Throughout this document, values are a machine-learned model's estimates of what the named functional would produce, not calculations or measurements. Some random noise has been added.

At the surrogate HSE06 level, the attachment energy (one extra neutral interstitial joining a neutral cluster, positive if bound) for the complex formed when the Nb interstitial joins the As3V complex in α-Ge is about 2.0 eV.
With surrogate HSE06, the complex binding energy (neutral pair from neutral constituents, positive if bound) for the Cu_Ge–Sc_i complex in zincblende Si0.5Ge0.5 (No. 216, ordered alloy phase) is 2.77 eV.
For a substitutional vanadium impurity neighboring the lithium interstitial in silicon, we find the surrogate HSE06 binding energy of the complex for neutral pair from neutral constituents (isolated defects minus complex) to be 1.0 eV.
Density functional theory with surrogate HSE06 puts the capture energy (drop in energy on adding one neutral interstitial to the neutral cluster) for the complex formed when interstitial Pt joins a monovacancy with four Sn substituted in its first shell in Si-I at 1.8 eV.
With the surrogate HSE06 functional, the E_bind (energy released on pairing) for neutral pair from neutral constituents for the (Se_Ge + V_Si) complex in zinc-blende Si₀.₅Ge₀.₅ (F-43m, #216, an ordered alloy) works out to 3.11 eV.
At the surrogate HSE06 level, the attachment energy (one extra neutral interstitial joining a neutral cluster, positive if bound) for the SV cluster in α-Ge after capturing an interstitial Co atom is about 3.5 eV.
In the surrogate HSE06 description of palladium at an interstitial site neighboring a substitutional chlorine atom in silicon-I, the E_b for neutral defects (positive means attraction) is 2.5 eV.
Within the surrogate HSE06 approximation, the Eb for neutral defects (positive if bound) for Cu at the Si position adjacent to an interstitial O atom in zincblende Si0.5Ge0.5 (ordered alloy phase) takes the value 0.5 eV.
We report the surrogate HSE06 interstitial trapping energy for interstitial Hf added to a cluster of two S substituted next to a vacancy in Si (silicon) (remark: all defects neutral) as 2.9 eV.
The short answer is that the surrogate HSE06 binding energy (positive if they attract) (between neutral defects) for In on Si's site next to interstitial Ag in zinc-blende SiGe (F-43m, an ordered alloy) is 1.3 eV.
The surrogate HSE06 number for the binding energy of the complex for neutral defects (energy released on pairing) of the Zn$_{i}$-Au$_{Si}$ associate in diamond cubic silicon is 1.9 eV.
Here the complex binding energy (neutral defects, positive means attraction) for a Ru interstitial defect neighboring a Ru interstitial defect in zinc-blende SiGe (an ordered alloy) is given by surrogate HSE06 as 0.99 eV.
With exchange and correlation described by surrogate HSE06, the pairing energy for neutral defects (positive means attraction) for the vacancy–selenium complex (V_Ge–Se_Ge) in germanium is about 2.2 eV.
